Neither calculated nor measured, every value below is a machine-learned model's estimate of what the named method would find. Some random noise has been added.

Here the relaxed work of separation (cost per unit area of detaching the film, with the impurity on the more favourable face) for Al(001) on TiO2(110) (rutile structure) with an amount of C equivalent to 1 ML between them (remark: this method failed a lab check: a work of adhesion's change between two substrates) is given by ML-estimated r2SCAN+rVV10 as 1.20 J/m².
We consider polar orthorhombic HfO2 with interstitial Cu sitting right next to Ni occupying one Hf site, for which the ML-estimated HSE06 binding energy (separated minus paired, all defects neutral) is 6.2 eV.
Estimated pairing energy (isolated neutral defects minus neutral pair, positive if bound) for substitutional Cr on the Mg site immediately neighbouring interstitial N in MgO (ML-estimated HSE06): 4.99 eV.
Q: What is the ML-estimated HSE06 pair binding energy (neutral charge states, negative if unbound) for a single H interstitial in the first coordination shell of an interstitial N atom in LaAlO3? A: 4.5 eV.
Q: What is the ML-estimated HSE06 defect binding energy (pair and separate parts all uncharged, positive means bound) for the 1NN complex of a single Al atom replacing Ge with a single La atom replacing Ge in SiGe (F-43m)? A: 0.5 eV.
This section concerns the interface between Nb(110) and delafossite-type PtCoO2(01-12) containing N impurities at 5.8e14 cm⁻² (remark: this method has passed no lab check, and failed one on pairs that react), whose relaxed work of adhesion in ML-estimated r2SCAN+rVV10 is 3.11 J/m2.
For the separation energy per unit area (after relaxation, impurity kept on the side that minimizes the energy) of the Nb(110)/MoO2(010) (tugarinovite structure) junction incorporating 8.7 atoms of C per square nanometre (remark: this method has passed no lab check, and failed one on pairs that react), ML-estimated r2SCAN+rVV10 yields 1.4 J/m2.
Property: interface segregation energy; system: Zr at an interstitial site placed at the Cr3Si (A15)-on-SiGe(001) interface (remark: an idealized interface); ML-estimated r2SCAN value: about -2.70 eV.
Property: pairwise binding energy; system: interstitial Li as a nearest neighbour of the O interstitial in zinc-blende GaAs (remark: all defects neutral); ML-estimated HSE06 value: 1.0 eV.
The table lists the ML-estimated r2SCAN solute segregation energy (energy with the dopant at its preferred interface site less that with it in the semiconductor) for the In_Si substitutional defect at the Si(001) face beneath a layer of amorphous In0.9P0.1O1.6 (remark: an idealized interface; a learned potential made the glass) as -0.1 eV.
Q: What is the ML-estimated r2SCAN+rVV10 relaxed work of separation for ruthenium diboride-type RuB2(110) covered first with 8.2e14 N atoms per square centimetre and then with Pb(111) (remark: this method has passed no lab check, and failed one on pairs that react)? A: about 1.2 J/m².
Checked the ML-estimated r2SCAN+rVV10 relaxed separation energy per unit area for TiSi2(111) (C54 structure) coated with Ce(111), with 2.2e14 atoms/cm² of Cl at the boundary (remark: this method has passed no lab check, and failed one on pairs that react) and got 2.34 J/m².
If you need the relaxed work of separation for Ag(001) in contact with scheelite-type HfGeO4(001) across an interface containing 3.4e14 atoms/cm² of N (remark: not checked against measurements), ML-estimated r2SCAN gives 0.31 J/m2.
With the ML-estimated r2SCAN functional, the work of separation (relaxed, with the impurity staying on whichever surface gives the lower energy) for Cu(111)/Ta3N5(011) (pseudobrookite structure) with N at 9.8 atoms per nm² between film and substrate (remark: not checked against measurements) works out to 0.1 J/m².
The ML-estimated r2SCAN result for the energy of segregation (dopant at the optimal interface site minus dopant in the semiconductor) of TiN on Si(110) with the Sn-on-Si substitution at the interface (remark: an idealized interface) is about -0.6 eV.
